Rough figures, taken from calculations and perturbed at random.

According to approximate HSE06 hybrid DFT, the binding energy (positive if they attract) (between neutral defects) for a substitutional Mo impurity at the In site paired with a substitutional Zn impurity at the In site in bixbyite In₂O₃ equals 2.39 eV.
Next is a substitutional C impurity at the O site paired with a substitutional Si impurity at the Ga site in monoclinic Ga₂O₃, where approximate HSE06 hybrid DFT puts the binding energy (positive if they attract) (between neutral defects) at about 0.4 eV.
In the approximate HSE06 hybrid DFT description of a substitutional P impurity at the Si site paired with a substitutional Y impurity at the Zr site in tetragonal O4 Si1 Zr1 (I4₁/amd), the binding energy (positive if they attract) (between neutral defects) is about 6.08 eV.
For a substitutional Al impurity at the Y site paired with interstitial H in cubic Y₂O₃ (Ia-3), we find the approximate HSE06 hybrid DFT binding energy (positive if they attract) (between neutral defects) to be -0.03 eV.
The approximate HSE06 hybrid DFT binding energy (positive if they attract) (between neutral defects) for a substitutional N impurity at the Te site paired with interstitial H in zinc-blende ZnTe is 4.0 eV.
Here the binding energy (positive if they attract) (between neutral defects) for a substitutional Al impurity at the Ga site paired with a substitutional C impurity at the O site in monoclinic Ga₂O₃ is given by approximate HSE06 hybrid DFT as about -0.07 eV.
The predicted binding energy (positive if they attract) (between neutral defects) for a substitutional C impurity at the N site paired with a substitutional S impurity at the N site in cubic B1 N1 (F-43m), using approximate HSE06 hybrid DFT, is 5.8 eV.
Based on approximate HSE06 hybrid DFT, the binding energy (positive if they attract) (between neutral defects) for a substitutional Cl impurity at the Se site paired with interstitial H in 2H-WSe₂ is estimated at 0.76 eV.
For the binding energy (positive if they attract) (between neutral defects) of a substitutional O impurity at the C site paired with the Si vacancy in 4H-SiC (remark: v_Si can rearrange into a lower defect), approximate HSE06 hybrid DFT yields about 5.85 eV.
System: Cl on O's site next to N on O's site in monoclinic ZrO2 (P21/c); functional: approximate HSE06 hybrid DFT; binding energy (positive if they attract) (between neutral defects): about 3.09 eV.
The binding energy (positive if they attract) (between neutral defects) that approximate HSE06 hybrid DFT assigns to a substitutional Al impurity at the Si site paired with a substitutional Sc impurity at the Si site in 4H-SiC is 0.65 eV.
The approximate HSE06 hybrid DFT number for the binding energy (positive if they attract) (between neutral defects) of As on Si's site next to interstitial Si in diamond cubic Si (Fd-3m) (remark: As_Si–Si_i(0) has rearranged away from the named sites) is 0.8 eV.
Turning to a single vacancy paired with interstitial H in diamond (C), the approximate HSE06 hybrid DFT binding energy (positive if they attract) (between neutral defects) amounts to 6.44 eV.
Based on approximate HSE06 hybrid DFT, the binding energy (positive if they attract) (between neutral defects) for substitutional B paired with interstitial H in c-Si is estimated at about 1.90 eV.
